Properties predicted by machine learning for materials that may not exist (not simulated directly)

At the ML-r2SCAN meta-GGA level, HfZn<sub>2</sub>Au in P4/mmm shows an imaginary part of the interband dielectric function at 3 eV of 12.
According to ML-r2SCAN+rVV10, Li2MnAlSe4 in P6_3/mcm has a phonon zero-point energy E<sub>ZP</sub> of 33 meV/atom.